Machine-learning estimates, not calculations

Crystal; Symmetry; System; Method; Remark; Result
wurtzite zinc oxide; -; nearest-neighbor Ni_i–V_Zn pair; ML-predicted HSE; shallow levels aren't counted; (+/0) defect level above the top of the valence band 0.43 eV
4H-silicon carbide; -; nearest-neighbor S_Si–Ge_Si pair; ML-estimated HSE; -; binding energy of the complex (isolated defects minus complex) for EF at the VBM 0 eV
diamond cubic silicon; Fd-3m, no. 227; nearest-neighbor Na_i–V_Si pair; ML-predicted HSE; shallow levels aren't counted; (−/2−) defect level above the top of the valence band 1 eV
diamond (carbon); -; nearest-neighbor Ni_i–Si_C pair; ML-estimated HSE; shallow levels aren't counted; (0/−) defect level above the top of the valence band 4.36 eV
alpha-quartz silica; -; nearest-neighbor Se_O–B_Si pair; surrogate HSE; -; binding energy of the complex (isolated defects minus complex) for neutral defects 2.38 eV
sapphire (alumina); -; nearest-neighbor Cu_i–F_O pair; ML-estimated HSE; -; binding energy of the complex (isolated defects minus complex) for (F_O–Cu_i)^••• formed from F_O^• + Cu_i^•• -0.74 eV
wurtzite aluminum nitride; -; nearest-neighbor Li_Al–Ba_Al pair; estimated HSE; shallow levels aren't counted; (−/2−) defect level above the top of the valence band 2.17 eV
β-gallium oxide; C2/m, no. 12; nearest-neighbor Sc_Ga–I_O pair; estimated HSE; -; binding energy of the complex (isolated defects minus complex) for (I_O–Sc_Ga)^• formed from I_O^• + Sc_Ga^× -0.02 eV
ordered Hf0.5Zr0.5O2; Pc, no. 7; nearest-neighbor Ga_Zr–As_Hf pair, atomically ordered alloy; ML-HSE; shallow levels aren't counted; (2−/4−) defect level above the top of the valence band 4.91 eV
HfO2 (hafnium oxide); Pca2_1, no. 29; diffusion of interstitial Fe, polar orthorhombic, neutral charge state; ML-predicted r²SCAN; -; migration barrier 1.43 eV
zinc-blende boron arsenide; -; nearest-neighbor Cu_i–P_B pair; surrogate HSE; -; binding energy of the complex (isolated defects minus complex) for (P_B–Cu_i)^••• formed from P_B^•• + Cu_i^• -0.9 eV
InGaZnO4 (IGZO); P2/m, no. 10; nearest-neighbor O_i–V_In pair, atomically ordered alloy; ML-HSE; -; binding energy of the complex (isolated defects minus complex) for (V_In–O_i)′′ formed from V_In′′ + O_i^× 1.64 eV
La2O3 (lanthanum oxide); P-3m1, no. 164; diffusion of interstitial S, hexagonal, neutral charge state; estimated HSE; -; migration barrier 0.94 eV
zinc-blende aluminum arsenide; -; nearest-neighbor W_Al–Be_Al pair; estimated HSE; -; binding energy of the complex (isolated defects minus complex) for neutral defects 1.86 eV
wurtzite BeO; P63mc; Na on Be's site next to a vacancy of O; ML-predicted HSE; -; binding energy of the complex (isolated defects minus complex) for (Na_Be–V_O)^• formed from Na_Be′ + V_O^•• 3.82 eV
rhombohedral lanthanum aluminate; R-3c, no. 167; nearest-neighbor Zr_La–W_La pair; ML-estimated HSE; shallow levels aren't counted; (−/2−) defect level above the top of the valence band 4.96 eV